{"compound": "L12 Co3Pt", "method": "ML-r2SCAN meta-GGA", "longitudinal sound speed [km/s]": 5.22}
{"compound": "Cu(001) on MgF2(110) (rutile structure)", "method": "ML-r2SCAN+rVV10", "remark": "this method failed a lab check", "work of adhesion (at most twice the metal's surface energy) [J/m²]": 0.58}
{"compound": "SrFe2Se3", "space_group": "Pmc21", "system": "(010) surface", "method": "ML-r2SCAN+rVV10", "tensile surface stress averaged over directions [N/m]": 0.05}
{"compound": "orthorhombic Y4SiSbRh", "space_group": "No. 63", "method": "ML-r2SCAN+rVV10", "resistivity times mean free path along worst axis [×10⁻¹⁶ Ω m²]": 47.2}
{"compound": "trigonal InCu3Hg4Pd17", "space_group": "No. 143", "method": "ML-r2SCAN meta-GGA", "interband ε2 (1 eV)": 37.8}
{"compound": "orthorhombic Hf8Al7Pd", "space_group": "No. 63", "system": "neutral Al vacancy, Al-rich", "method": "ML-r2SCAN meta-GGA", "unrelaxed formation energy [eV]": 2.65}
{"compound": "rhombohedral MgAl2TiO6", "space_group": "No. 146", "method": "ML-r2SCAN+U shifted to the HSE06 gap", "efficiency of an ideal solar cell 0.5 μm thick by direct absorption [%]": 0.0}
{"compound": "Rb2OCBr4", "space_group": "Cmcm", "method": "ML-r2SCAN+rVV10", "cohesive energy [eV/atom]": 3.42}
{"compound": "tetragonal Ta5Al2Ga3Pt10", "space_group": "No. 123", "method": "ML-r2SCAN meta-GGA", "interband ε2 (2 eV)": 20.3}
{"compound": "orthorhombic Pd2Sc", "space_group": "No. 36", "method": "ML-r2SCAN meta-GGA", "interband ε2 (5 eV)": 9.6}
{"compound": "orthorhombic La2Ir2In3", "space_group": "No. 29", "method": "ML-r2SCAN meta-GGA", "transverse sound speed [km/s]": 1.74}
{"compound": "tetragonal K3MgH5", "space_group": "No. 140", "method": "ML-r2SCAN shifted to the HSE06 gap", "birefringence at long wavelengths": 0.0087}